Estimates from a network trained on simulations for real and hypothetical materials (not simulated directly)

Ba3Sr2Bi4 (C2/m) by ML-r2SCAN+rVV10 -> hydrostatic bulk modulus 26 GPa
orthorhombic Ca2Pd2Ge3 (Cmcm, no. 63) by ML-r2SCAN -> hydrostatic bulk modulus 84 GPa
MgSc5Ni2Os2 (R3m) by ML-r2SCAN -> hydrostatic bulk modulus 109 GPa
hexagonal Tl2S3 (P6_1, no. 169) by ML-r2SCAN+rVV10 -> hydrostatic bulk modulus 23 GPa
tarbuttite (Zn2(PO4)(OH)) by ML-r2SCAN -> hydrostatic bulk modulus 74 GPa
cubic Rb2KUI6 (Fm-3m, no. 225) by ML-r2SCAN+U -> hydrostatic bulk modulus 11 GPa
monoclinic NaP4N7 (C2/c, no. 15) by ML-r2SCAN -> hydrostatic bulk modulus 119 GPa
Pu2N2F7 (Cmmm) by ML-r2SCAN -> hydrostatic bulk modulus 40 GPa
monoclinic Dy4Se7 (Pc, no. 7) by ML-r2SCAN -> hydrostatic bulk modulus 76 GPa
hexagonal PdRu3B2 (P6/mmm, no. 191) by ML-r2SCAN -> hydrostatic bulk modulus 275 GPa
triclinic Ag7AuSi2O8 (P1, no. 1) by ML-r2SCAN -> hydrostatic bulk modulus 75 GPa
orthorhombic Na3Sr3Zn (Imm2, no. 44) by ML-r2SCAN -> hydrostatic bulk modulus 9 GPa
cubic DyPd2Ga (Fm-3m, no. 225) by ML-r2SCAN -> hydrostatic bulk modulus 122 GPa
orthorhombic Nb3MgC (Cmcm, no. 63) by ML-r2SCAN -> hydrostatic bulk modulus 153 GPa
rhombohedral SrSnSiO5 (R3m, no. 160) by ML-r2SCAN -> hydrostatic bulk modulus 120 GPa
orthorhombic CrRh (Pmma, no. 51) by ML-r2SCAN -> hydrostatic bulk modulus 180 GPa
Ni2IrPt2 (Immm) by ML-r2SCAN -> hydrostatic bulk modulus 255 GPa
orthorhombic ScZr2Al3 (Imma, no. 74) by ML-r2SCAN -> hydrostatic bulk modulus 99 GPa
tetragonal Mn20Co59 (I-4, no. 82) by ML-r2SCAN -> hydrostatic bulk modulus 182 GPa
La3Ni7Rh2 (R-3m) by ML-r2SCAN -> hydrostatic bulk modulus 130 GPa
monoclinic Al2PdCu (P2_1/m, no. 11) by ML-r2SCAN -> hydrostatic bulk modulus 138 GPa
La7V5Ge7B10Os14 (I4mm) by ML-r2SCAN -> hydrostatic bulk modulus 163 GPa
rhombohedral Mg2VAg6PdRh2 (R3m, no. 160) by ML-r2SCAN -> hydrostatic bulk modulus 118 GPa
YV2Co3 (P-3m1) by ML-r2SCAN -> hydrostatic bulk modulus 126 GPa